HfFeC (P-62m)
functional: ML-r²SCAN
fractional change in magnetic moment per fractional change in volume: 2.59

ZnMnRhO₆ (zinc manganese rhodium oxide) (P-31c)
functional: ML-r²SCAN+U
mean vibrational frequency: 383 cm^-1